Estimates, from a fitted model

# ML-estimated lattice parameter c [Å]; ML-estimated bulk modulus K [GPa]
MoBr<sub>2</sub> (space group P-3m1) | 7.33 14.4
Sr<sub>4</sub>Ge<sub>8</sub>B (space group I4<sub>1</sub>/acd) | 11.38 53
HfGeCo (space group P4/nmm) | 4.536 168
Ga<sub>0.04</sub>Sn<sub>0.96</sub> (space group R-3m) | 12.35 49.3
Cu<sub>2</sub>BH<sub>8</sub>C<sub>4</sub>N<sub>2</sub>Al<sub>3</sub> (space group P321) | 8.93 30.5
BeH<sub>8</sub>MoO<sub>8</sub> (space group I-4c2) | 9.42 18.5
HfSi<sub>6</sub>Fe<sub>6</sub> (space group P6/mmm) | 7.62 194
LiLuO2 (space group I41/amd) | 10.82 113